| compound | symmetry | case | method | remark | result |
|---|---|---|---|---|---|
| amorphous TiO2-SiO2 (42 mol% SiO2, balance TiO2) | - | - | an ML model of a learned potential | - | mass density 3.15 g/cm3 |
| Cu2MgSnTe4 | I-42m | Ho on Sn's site, in the growth that favours it most | ML-r²SCAN+rVV10 with HSE06 band edges | further charges may be stable | ΔHf (EF = E_VBM + Eg/2) 1.34 eV |
| Fr3Bi2Cl9 | P-3m1, no. 164 | - | ML-r²SCAN+rVV10 | without LO-TO splitting | highest phonon wavenumber at q = 0 (without LO–TO splitting) 282 cm⁻¹ |
| Tl3TaSe2S2 | Fmm2, no. 42 | - | ML-r²SCAN+rVV10 | - | average electron effective mass 0.86 mₑ |
| interface of AlGaN (Al fraction 0.875) with MgZnO (Mg fraction 0.25) grown on Mg0.0625Zn0.9375O(0001) | - | - | ML-HSE06 with spin–orbit coupling | this method failed a lab check | barrier height for holes going from Al0.875Ga0.125N to Mg0.25Zn0.75O -0.18 eV |
| Fm-3m InTe(110) on P21/c As2Se3(010) | - | - | ML-r²SCAN+rVV10 with HSE06 band edges | this method failed a lab check | n-type SBH 0.79 eV |
| Sb(0001)/LaGaO3(100) interface | - | - | ML-r²SCAN+rVV10 with HSE06 band edges | - | n-type SBH 2.23 eV |
| Sb(01-12)–1L Sb2Te3 interface | - | - | ML-r²SCAN+rVV10 with HSE06 band edges | this method failed a lab check | n-type SBH -0.15 eV |
| Pm-3m AuZn(111) on P63/mmc Nb2GaC(0001) | - | - | ML-r²SCAN+rVV10 | this method failed a lab check | work of separation W_sep 3.79 J/m² |
| amorphous Ti0.9Si0.1O2 on Ga2AsP | - | - | ML-r²SCAN with hybrid band edges | a learned potential made the glass; this method failed a lab check | electron injection barrier 0.30 eV |
| palladium triphosphide (PdP3) | Im-3, no. 204 | - | ML-DFT (r2SCAN) | - | average linear thermal expansivity at T = 300 K 8.1 ppm/°C |
| ScTi3Mn4Si4 | P4mm, no. 99 | - | ML-DFT (r2SCAN) | - | B0 115 GPa |
| amorphous Ta2O5-HfO2 (molar ratio 52.7:47.3) | - | - | ML-r²SCAN+rVV10 | a learned potential made the glass | mass density 8.10 g/cm3 |
| CsYScGaSe6 | I-4, no. 82 | - | ML-hybrid DFT (HSE06) | - | predicted band gap 2.07 eV |
| amorphous Ge39S33As24Ga4 | - | - | ML-r²SCAN+rVV10 | a learned potential made the glass | mass density 4.17 g/cm3 |
| Pu(As2S6)2 | I41/a, no. 88 | - | ML-DFT (r2SCAN) | without LO-TO splitting | highest phonon wavenumber at q = 0 (without LO–TO splitting) 455 cm⁻¹ |